Surrogate-model predictions (not calculations)

NbCoMnZn [F-43m] by ML-r²SCAN → intensity reflection coefficient at 633 nm 53.1 %
Sr2MgCu2 [R-3m] by ML-r2SCAN+rVV10 → intensity reflection coefficient at 633 nm 69.5 %
Ca4SbTh2 [I-42d] by ML-r2SCAN+rVV10 → intensity reflection coefficient at 633 nm 54.7 %
Y6MnSi2 [P-62m] by ML-r²SCAN → intensity reflection coefficient at 633 nm 47.0 %
HfCu6Si2 [P4/mmm] by ML-r²SCAN → intensity reflection coefficient at 633 nm 58.1 %
YTaN [Pmmn] by ML-r²SCAN → intensity reflection coefficient at 633 nm 52.4 %
Sc4SiSbO [Cmcm] by ML-r²SCAN → intensity reflection coefficient at 633 nm 40.2 %
Y2PtAs2 [P63/mmc] by ML-r²SCAN → intensity reflection coefficient at 633 nm 41.5 %
LaPd3ZnAl [P2/m] by ML-r²SCAN → intensity reflection coefficient at 633 nm 62.1 %
La3ZrIn6Cu15Pt [Ibam] by ML-r²SCAN → intensity reflection coefficient at 633 nm 62.4 %
DyAu2P2 [I4/mmm] by ML-r²SCAN → intensity reflection coefficient at 633 nm 48.7 %
TmAgGe [P-62m] by ML-r²SCAN → intensity reflection coefficient at 633 nm 46.9 %
Pr3Sc2Ni4Ir6 [P4mm] by ML-r²SCAN → intensity reflection coefficient at 633 nm 62.4 %
La6Cu6P17 [I-43m] by ML-r²SCAN → intensity reflection coefficient at 633 nm 43.9 %
U2Mn2C3 [C2/m] by ML-r²SCAN → intensity reflection coefficient at 633 nm 53.4 %
NbTiIrPd [F-43m] by ML-r²SCAN → intensity reflection coefficient at 633 nm 55.2 %